Machine-learning estimates for real and hypothetical materials (not first-principles results).

Q: What does ML-r²SCAN give for an Ag2CaLi3(10-1) slab in C2/m?
A: The γ_surf is 0.58 J m-2.

Q: What does ML-r²SCAN give for the (011) surface of Mg3RhAl in Cmcm?
A: The γ_surf is 1.08 J m-2.

Q: What does ML-r²SCAN give for a Ni2FeSi2As(100) slab in Pnma?
A: The γ_surf is 1.58 J m-2.

Task: estimate the ML-r²SCAN result for the (121) surface of LiInSiO4 in Pnma.
Answer: γ_surf 1.25 J m-2

Task: estimate the ML-r²SCAN result for a Zn7Pd8(001) slab in Immm.
Answer: γ_surf 1.43 J m-2

Q: What does ML-r²SCAN give for a Ti2CSe(10-11) slab in P63/mmc?
A: The γ_surf is 1.70 J m-2.

Task: estimate the ML-r²SCAN result for the (010) surface of B2O3 in Fdd2.
Answer: γ_surf 0.27 J m-2

Task: estimate the ML-r²SCAN result for a C4H10N14O3(021) slab in P-1.
Answer: γ_surf 0.14 J m-2

Q: What does ML-r²SCAN give for a ZnBaP2(001) slab in I4/mmm?
A: The γ_surf is 0.71 J m-2.

Q: What does ML-r²SCAN give for the (001) surface of Fe3Co3Pd2 in P4/mmm?
A: The γ_surf is 1.75 J m-2.

Q: What does ML-r²SCAN give for a ScCs3O3(11-1) slab in P21/c?
A: The γ_surf is 0.28 J m-2.

Q: What does ML-r2SCAN+D4 give for a (301)-oriented surface of OsO2 (osmium dioxide) in P212121?
A: The γ_surf is 1.81 J m-2.

Q: What does ML-r²SCAN give for a GaBeW(0001) slab in P63/mmc?
A: The γ_surf is 1.85 J m-2.

Task: estimate the ML-r2SCAN+rVV10 result for a (010)-oriented surface of LuSi (lutetium monosilicide) in Cmcm.
Answer: γ_surf 1.46 J m-2

Q: What does ML-r²SCAN give for a Bi4SnAs3(10-14) slab in R3m?
A: The γ_surf is 0.30 J m-2.

Task: estimate the ML-r²SCAN result for the (110) surface of BaNiAs2 in Fmm2.
Answer: γ_surf 0.58 J m-2

Q: What does ML-r2SCAN+rVV10 give for an AgGaS2O8(22-1) slab in C2/m?
A: The γ_surf is 0.58 J m-2.

Q: What does ML-r²SCAN give for a Mg2PbBa2O6(110) slab in I4/mmm?
A: The γ_surf is 0.94 J m-2.

Task: estimate the ML-r²SCAN result for a Tl4Rb2O7(20-21) slab in P-31m.
Answer: γ_surf 0.57 J m-2

Task: estimate the ML-r2SCAN+rVV10 result for a GeMoO2(10-1) slab in P-1.
Answer: γ_surf 0.88 J m-2

Q: What does ML-r²SCAN give for a TcLa6CaSi8O28(001) slab in P1?
A: The γ_surf is 0.94 J m-2.

Q: What does ML-r²SCAN give for an IrCu6O8(010) slab in Immm?
A: The γ_surf is 0.95 J m-2.

Task: estimate the ML-r²SCAN result for a Ti2MnO5(110) slab in Cmcm.
Answer: γ_surf 0.82 J m-2

Task: estimate the ML-r²SCAN result for a PbAl7In8As15S(021) slab in Cm.
Answer: γ_surf 0.62 J m-2